Estimates for ideal, clean interfaces

{"compound": "thulium(10-11) [P6_3/mmc]/calcium stannate (10-14) [R-3] junction", "method": "ML-estimated r2SCAN+rVV10", "remark": "this method failed a lab check: work of separation", "work of separation [J/m²]": 3.69}
{"compound": "indium(101) on top of Al2SiO5(001)", "method": "ML-estimated r2SCAN+rVV10", "remark": "this method failed a lab check: a work of adhesion's change between two substrates", "work of separation [J/m²]": 0.78}
{"compound": "Ir(111) on Si-ended RuSi(111) (caesium chloride structure)", "method": "ML-estimated r2SCAN+rVV10", "remark": "this method has passed no lab check, and failed one on pairs that react", "work of separation [J/m²]": 4.34}
{"compound": "tantalum triselenide (001) [P2_1/m]/ScPt3(100) [Pm-3m] junction", "method": "ML-estimated r2SCAN+rVV10", "work of separation [J/m²]": 1.95}
{"compound": "discandium carbide (10-10) [P-3m1]/dizirconium silicide (001) [I4/mcm] junction", "method": "ML-estimated r2SCAN+rVV10", "work of separation [J/m²]": 2.4}
{"compound": "copper(111) on top of lithium phosphate (010)", "method": "ML-estimated r2SCAN+rVV10", "remark": "this method failed a lab check: a work of adhesion's change between two substrates", "work of separation [J/m²]": 0.64}
{"compound": "pentatitanium trisilicide (10-10) [P6_3/mcm]/neodymium oxide (0001) [P-3m1] junction", "method": "ML-estimated r2SCAN+rVV10", "remark": "this method failed a lab check: work of separation", "work of separation [J/m²]": 2.09}
{"compound": "Ir2Si(010) [Pnma]/hafnium(10-10) [P6_3/mmc] junction", "method": "ML-estimated r2SCAN+rVV10", "work of separation [J/m²]": 5.06}
{"compound": "platinum(100) [Fm-3m]/sodium lutetium sulfide (0001) [R-3m] junction", "method": "ML-estimated r2SCAN+rVV10", "remark": "this method failed a lab check: work of separation", "work of separation [J/m²]": 0.66}
{"compound": "zirconium(0001) on top of lanthanum scandate (010)", "method": "ML-estimated r2SCAN+rVV10", "remark": "this method failed a lab check: a work of adhesion's change between two substrates", "work of separation [J/m²]": 2.16}
{"compound": "iridium(100) [Fm-3m]/iron platinum (101) [P4/mmm] junction", "method": "ML-estimated r2SCAN+rVV10", "work of separation [J/m²]": 4.82}
{"compound": "barium stannate (100) [Pm-3m]/titanium cobalt antimonide (100) [F-43m] junction", "method": "ML-estimated r2SCAN+rVV10", "work of separation [J/m²]": 2.23}
{"compound": "thulium(10-10) [P6_3/mmc]/Ca4Sb2O(001) [I4/mmm] junction", "method": "ML-estimated r2SCAN+rVV10", "remark": "this method failed a lab check: work of separation", "work of separation [J/m²]": 1.05}
{"compound": "I4/mmm Sm2O2Te(101) on P-3m1 La2O3(0001)", "method": "ML-estimated r2SCAN+rVV10", "work of separation [J/m²]": 1.03}
{"compound": "TiAlN2(001) [P4/mmm] [rock salt (100)]/Ag2BaGeS4(001) [I-42m] junction", "method": "ML-estimated r2SCAN+rVV10", "remark": "this method failed a lab check: work of separation", "work of separation [J/m²]": 1.05}
{"compound": "LaZn5(11-21) [P6/mmm]/molybdenum dioxide (001) [P4_2/mnm] junction", "method": "ML-estimated r2SCAN+rVV10", "work of separation [J/m²]": 2.05}
{"compound": "PaAs2(001) [P4/nmm]/ditungsten boride (001) [I4/mcm] junction", "method": "ML-estimated r2SCAN+rVV10", "work of separation [J/m²]": 4.11}
{"compound": "gadolinium scandate (110) [Pnma]/aluminum arsenide (110) [F-43m] junction", "method": "ML-estimated r2SCAN+rVV10", "work of separation [J/m²]": 1}
{"compound": "R-3c Ni3C(10-14) on Pm-3m ZrRu(100)", "method": "ML-estimated r2SCAN+rVV10", "work of separation [J/m²]": 4.9}
{"compound": "discandium carbide (0001) [P-3m1]/Ta2Ni(211) [I4/mcm] junction", "method": "ML-estimated r2SCAN+rVV10", "work of separation [J/m²]": 3.31}
{"compound": "calcium hydride bromide (001) [P4/nmm]/sodium lutetium sulfide (0001) [R-3m] junction", "method": "ML-estimated r2SCAN+rVV10", "work of separation [J/m²]": 0.19}
{"compound": "argon(110) [Fm-3m]/indium niobate (110) [P2/c] junction", "method": "ML-estimated r2SCAN+rVV10", "work of separation [J/m²]": 0.21}
{"compound": "P4/nmm ZrS(001) on F-43m LiAlGe(110)", "method": "ML-estimated r2SCAN+rVV10", "remark": "this method failed a lab check: work of separation", "work of separation [J/m²]": 0.52}
{"compound": "ZrIr3(111) [Pm-3m]/zinc(0001) [P6_3/mmc] junction", "method": "ML-estimated r2SCAN+rVV10", "work of separation [J/m²]": 3.09}